Task: estimate the ML-r²SCAN result for Al8SiSb6Te in F-43m.
Answer: hole effective mass m_p* 0.5 m₀

Task: estimate the ML-r2SCAN+rVV10 result for RbBiPbCl6 in P312.
Answer: hole effective mass m_p* 11 m₀